Estimates from a network trained on simulations for possibly hypothetical materials (not simulated directly):

compound	space group	system	method	remark	(+/0) level relative to the valence band maximum [eV]
alpha-Al4SiC4	-	titanium replacing aluminum	ML-r2SCAN with HSE06 band edges	further charges may be stable	1.88
Zn4TeSe3	P-43m	Al on Zn's site	ML-DFT-HSE06	further charges may be stable	2.11
CuBSe2	I-42d	Co on Cu's site	ML-DD-RSH-CAM	further charges may be stable	1.56
RbLiNpS3	Cmcm, no. 63	antisite rubidium on the neptunium sublattice	ML-r2SCAN+rVV10 with HSE06 band edges	further charges may be stable	0.62
Ag2SnSe2S	Cmc21, no. 36	interstitial hydrogen atom	ML-DFT-HSE06	further charges may be stable	0.75
MgCuP	Pnma, no. 62	sulfur replacing phosphorus	ML-r2SCAN with HSE06 band edges	further charges may be stable	0.46
CsOH·3H2O	P21/c, no. 14	interstitial lithium atom	ML-DFT-HSE06	further charges may be stable	6.43
Zr2ON2	I4/mmm	P on N's site	ML-r2SCAN with HSE06 band edges	further charges may be stable	0.83
LaInO3	Pnma, no. 62	chlorine replacing oxygen	ML-DFT-HSE06	further charges may be stable	4.36
YSc3O6	P21/m, no. 11	cobalt replacing scandium	ML-r2SCAN with HSE06 band edges	further charges may be stable	1.18
chalcopyrite MgSiSb2	-	antimony vacancy	ML-DFT-HSE06	further charges may be stable	0.29
Dy2O3	C2/m, no. 12	oxygen interstitial	ML-DFT-HSE06	further charges may be stable; 4f levels left out	0.51
Li4V5O10	P1, no. 1	lithium interstitial	ML-r2SCAN with HSE06 band edges	further charges may be stable	1.73
Ba2SeS	R-3m	Gd on Ba's site	ML-r2SCAN+rVV10 with HSE06 band edges	further charges may be stable; 4f levels left out	2.87
Sc3RhS6	C2/c	Mn on Sc's site	ML-DFT-HSE06	further charges may be stable	0.16
SrY2O4	Cmcm	Y vacancy	ML-DFT-HSE06	further charges may be stable	0.96
Gd2MgSe4	Imm2	Zr on Gd's site	ML-DFT-HSE06	further charges may be stable	1.62
Ba3Sr4O7	Immm	Li on Sr's site	ML-r2SCAN with HSE06 band edges	further charges may be stable	0.38
NiSO3	P21/m	interstitial Mn	ML-DFT-HSE06	further charges may be stable	2.83
Sc2O3	Ia-3, no. 206	fluorine replacing oxygen	ML-DFT-HSE06	further charges may be stable	5.20
Cu3VTe4	P-43m, no. 215	fluorine replacing tellurium	ML-r2SCAN+rVV10 with HSE06 band edges	further charges may be stable	0.31
ZnIn2O4	Fd-3m, no. 227	tin replacing indium	ML-DFT-HSE06	further charges may be stable	2.92
Pb2O(CN2)	Pccn, no. 56	oxygen vacancy	ML-DFT-HSE06	further charges may be stable	1.45
Zn4SeS3	R3m	Fe on Zn's site	ML-DFT-HSE06	further charges may be stable	0.41
PdSO3	C2/m, no. 12	nitrogen replacing oxygen	ML-DD-RSH-CAM	further charges may be stable	0.71
MgCd4Te5	R3m, no. 160	niobium replacing magnesium	ML-r2SCAN+rVV10 with HSE06 band edges	further charges may be stable	0.88
MgZnSiO4	R-3, no. 148	antisite zinc on the silicon sublattice	ML-DFT-HSE06	further charges may be stable	0.92
SrSi6N8	Imm2, no. 44	boron replacing nitrogen	ML-DFT-HSE06	further charges may be stable	1.44
FrCsSn2P2	Cc	interstitial Sn	ML-DFT-HSE06	further charges may be stable	0.69
Na4GeO4	Cmcm, no. 63	antimony replacing germanium	ML-r2SCAN with HSE06 band edges	further charges may be stable	3.29
BaSnF6	R-3, no. 148	carbon replacing tin	ML-r2SCAN with HSE06 band edges	further charges may be stable	2.40
AsSe2	C2, no. 5	chlorine replacing selenium	ML-DFT-HSE06	further charges may be stable	1.11